Estimated by a model fitted to DFT

According to ML-r2SCAN+rVV10, a film of Y(0001) on rock salt-structured TaC(001) (remark: this method has passed no lab check, and failed one on pairs that react) has an interface separation energy of 2.9 J/m².

At the ML-r2SCAN+rVV10 level, I-42d CuPN2(110) on R-3 SbI3(0001) shows a work of separation per unit area of 0.4 J/m².